Machine-learning estimates for known or invented materials:

Q: What does ML-r2SCAN+rVV10 give for Ta24H12Br2F8N6O2 (P-1, triclinic)?
A: The estimated energy band gap is 0.0 eV.

Q: What does ML-r²SCAN give for PuHf4TaW2C8 (Pmmn, orthorhombic)?
A: The estimated energy band gap is 0.0 eV.

Q: What does ML-r2SCAN+U give for Mn5O3F7 (C2, monoclinic)?
A: The estimated energy band gap is 0.3 eV.

Q: What does ML-r2SCAN+rVV10 give for CaSc3Gd2 (P-6m2, hexagonal)?
A: The estimated energy band gap is 0.0 eV.

Q: What does ML-r²SCAN give for ScAl10NiAu4 (R-3m, rhombohedral)?
A: The estimated energy band gap is 0.0 eV.

Task: estimate the ML-r²SCAN result for Sr4AsIn (F-43m, cubic).
Answer: estimated energy band gap 0.0 eV

Task: estimate the ML-r²SCAN result for Si2ON2 (Pmmm).
Answer: estimated energy band gap 5.4 eV

Task: estimate the ML-r2SCAN+U result for PbV2(P2O7)2 (P-1, triclinic).
Answer: estimated energy band gap 1.5 eV